# Values estimated by a neural network for possibly hypothetical materials (not simulated directly)

Formula & Symmetry & Case & Functional & Remark & Result \\
\hline
Sb$_2$H$_8$Cl$_3$CuTe & P$\bar{1}$, No. 2 & - & ML-r²SCAN+rVV10 & - & hole mass 2.5 m_e \\
amorphous W–Si–N–O (40 at.% W, 32 at.% Si, 18 at.% N and 10 at.% O, 2.655 g/cm3) & - & - & ML-r²SCAN+rVV10 & a learned potential made the glass & formation energy -0.3 eV/atom \\
Ag$_3$CuF$_8$ & C222, No. 21 & - & ML-DFT (r2SCAN) & - & formation energy -1.4 eV per atom \\
amorphous Ta51Al26Te23 oxide & - & - & ML-r²SCAN+rVV10 & a learned potential made the glass & density 6.2 g/cm³ \\
Sc2CuZn7 & P-4m2 & - & ML-DFT (r2SCAN) & - & plasma frequency 5.8 eV \\
FePt2SbO8 & Immm & - & ML-r²SCAN+U & - & formation energy -1.2 eV per atom \\
amorphous titanium germanium oxide (Ge/(Ti+Ge) = 0.42) & - & - & ML-r²SCAN+rVV10 & a learned potential made the glass & formation energy -2.6 eV/atom \\
Y3SnTe2 & C2/c & (010) surface & ML-r²SCAN+rVV10 & - & work function 3.3 eV \\
amorphous Ba-Al-O-N (cation ratio Ba:Al = 53:47, N/(N+O) = 0.34) & - & - & ML-r²SCAN+rVV10 & a learned potential made the glass & density 4.7 g/cm³ \\
TaC on a ZnO(000$\bar{1}$) substrate & - & - & ML-DFT (r2SCAN) & - & interface energy -1.8 J/m² \\
K$_6$CaYH$_5$F$_6$ & P2$_1$/c, No. 14 & - & ML-DFT (r2SCAN) & - & hole mass 10 m_e \\
Cd6Bi14MoPb3O36 & Ccce & (111) surface & ML-DFT (r2SCAN) & - & ionization potential 5.4 eV \\
AcCdGa$_3$ & I$\bar{4}$m2, No. 119 & - & ML-DFT (r2SCAN) & - & resistivity at 300 K 25 μΩ cm \\
Ti$_2$Nb$_5$Ga$_3$Al$_{20}$ & Cmmm, No. 65 & - & ML-DFT (r2SCAN) & - & plasma frequency 2.7 eV \\
Fr$_2$Se$_2$ & Immm, No. 71 & - & ML-r²SCAN and r²SCAN+rVV10 & - & electronic permittivity 3.4 \\
KTl$_3$F$_6$ & Fm$\bar{3}$m, No. 225 & - & ML-DFT (r2SCAN) & - & formation energy -2.2 eV per atom \\
Ta$_2$AlCr$_3$P$_4$ & C2, No. 5 & - & ML-r²SCAN+rVV10 & - & predicted band gap 0.0 eV \\
amorphous Ge–As–P–Se (28 at.% Ge, 8 at.% As, 6 at.% P and 58 at.% Se) & - & - & ML-r²SCAN+rVV10 & a learned potential made the glass & Young's modulus 18 GPa \\
Si$_5$CN$_2$O$_4$ & C2/m, No. 12 & - & ML-DFT (r2SCAN) & - & formation energy -2.0 eV per atom \\
Sc3Tc on amorphous Al2O3 with 4.5 O/nm² between them & - & - & ML-DFT (r2SCAN) & a learned potential made the glass & unrelaxed work of separation 3.3 J/m² \\
Zr$_9$S$_2$(001) (I4$_1$/amd) on OsSi(100) (P2$_1$3) & - & - & ML-r²SCAN+rVV10 with HSE06 band edges & this method failed a lab check & electron barrier 0.6 eV \\
NaPbF$_4$ & P4/mmm, No. 123 & (101) face & ML-DFT (r2SCAN) & - & ionization potential 7.5 eV \\
NaIn(IO3)4 & P21/c & - & ML-r²SCAN+rVV10 & - & hole mass 5 m_e \\
Fe$_{11}$Mo$_6$O$_{32}$ & P$\bar{4}$2m, No. 111 & - & ML-hybrid DFT (HSE06) & - & predicted band gap 0.6 eV \\